Rough figures, taken from calculations and perturbed at random

Formula & Symmetry & Case & Method & Remark & Ε(-1/-2) − E_V [eV] \\
\hline
alpha-Al2O3 & R-3c & Cl_O substitutional defect as a nearest neighbour of Si occupying one Al site & approximate HSE06 & Cl_O–Si_Al(-2) has rearranged away from the named sites; the host may rearrange around Cl_O–Si_Al(-2) & 7.6 \\